# Properties predicted by machine learning for possibly hypothetical materials

intermetallic Mg2Cu3Al (P63/mmc) by ML-r²SCAN -> longitudinal sound speed 6.01 km/s
C12H10N2Al2 (P21) by ML-r2SCAN+rVV10 -> longitudinal sound speed 3.94 km/s
silver chromium oxide Ag2Cr2O7 (C2/c) by ML-r²SCAN -> longitudinal sound speed 3.66 km/s
intermetallic BaNi2Li (R-3m) by ML-r²SCAN -> longitudinal sound speed 3.65 km/s